Machine-learning estimates, not calculations

| Crystal | Case | Functional | Migration barrier [eV] |
|---|---|---|---|
| monoclinic ZrO2 | diffusion of the Mn_Zr-v_Zr complex, -1 charge state | surrogate hybrid DFT (HSE06) | 2.82 |
| 4H-SiC | diffusion of the La_C-v_C complex, -2 charge state | estimated hybrid DFT (HSE06) | 4.48 |
| corundum Al2O3 | silver diffusing interstitially, neutral | estimated DFT (r2SCAN) | 1.31 |